Estimates, from a fitted model

# ML-estimated elastic constant c33 [gigapascals]
HoCo2B2O: 339
GaVO<sub>4</sub>: 173
K2ZrB1.92Fe0.08O6: 83
rhombohedral YbAu<sub>3</sub>Ge<sub>7</sub> (R-3c): 132
Mn0.98Mg0.01Pb0.002Ca0.008CO3: 130
tetragonal BeMg<sub>4</sub>Se<sub>5</sub> (I-4): 75
Cd<sub>0.99</sub>Mn<sub>0.01</sub>O<sub>2</sub>H<sub>2</sub>: 48.1
AlS: 38.1
Nd<sub>2</sub>Mg<sub>3</sub>Hg<sub>4</sub>: 85
GaNO4: 46.7
Na<sub>2</sub>Re<sub>2</sub>S<sub>5</sub>: 73
Cs<sub>9</sub>Na<sub>5</sub>Cr<sub>6</sub>H<sub>2</sub>O<sub>26</sub>: 52
YPbO3: 200
OP2: 34.5
RhO<sub>6</sub>: 38.0
Tl<sub>0.08</sub>Sn<sub>0.92</sub>O<sub>2</sub>: 387
rhombohedral Ga<sub>0.96</sub>In<sub>0.04</sub>Se (R3m): 38.7
Be<sub>2</sub>ScInTe<sub>5</sub>: 72
tetragonal HfCo<sub>2</sub>Si<sub>2</sub> (I4/mmm): 357
Mg<sub>0.0132</sub>Sr<sub>0.0308</sub>Hf<sub>0.044</sub>Al<sub>0.912</sub>N: 331
Fe<sub>1.84</sub>In<sub>0.16</sub>O<sub>3</sub>: 286
Ba<sub>2</sub>Mn<sub>5</sub>MoO<sub>9</sub>: 184
Ba<sub>0.96</sub>Tm<sub>0.04</sub>Pb<sub>3</sub>: 62
hexagonal Lu<sub>0.8</sub>Yb<sub>0.2</sub> (P6<sub>3</sub>/mmc): 58
YAgSe<sub>2</sub>: 80
CeNi2B2N: 284
Zr<sub>0.95</sub>Sc<sub>0.05</sub>: 147
Li<sub>21</sub>I<sub>6</sub>N<sub>5</sub>: 64
CaFH: 104
CeFe2Si2: 178
BaAuO<sub>2</sub>: 152